Please note that all values here are machine-learned estimates of the indicated method's results, not actual calculations or measurements. Some random noise has been added.

Q: What is the ML-predicted r2SCAN+rVV10 film-substrate work of separation (including relaxation, with the impurity remaining on the surface where it is more stable) for an overlayer of Co(0001) on HfO2(001) (tetragonal zirconia structure) with 3.9 atoms of F per square nanometre at the buried interface (remark: this method failed a lab check: a work of adhesion's change between two substrates)? A: 1.5 J/m².
ML-predicted r2SCAN predicts the interfacial work of separation (both surfaces relaxed, impurity retained by the one that binds it more strongly) for anti-CdI2-type Nb2C(01-12) covered first with C at a dose of 2.6e14 cm^-2 and then with Au(001) (remark: not checked against measurements) to be about 2.30 J/m2.
For the Pt(111)/IrO2(110) (rutile structure) stack with 5.0e14 F atoms per square centimetre between the layers (remark: not checked against measurements), ML-predicted r2SCAN gives the relaxed work of adhesion as about 0.92 J/m2.
Result for Os(0001) on wurtzite-type ZnO(10-10) with O at 4.0 atoms per nm² where the two meet (remark: not checked against measurements), ML-predicted r2SCAN level, relaxed film-substrate work of separation: 0.6 J/m2.
ML-predicted r2SCAN predicts the relaxed work of separation (cost per unit area of detaching the film, with the impurity on the more favourable face) for Bi(0001) deposited over 7.9e14 Cl atoms per square centimetre on TaN-ended TaN(10-11) (tungsten carbide structure) (remark: not checked against measurements) to be 0.03 J/m².
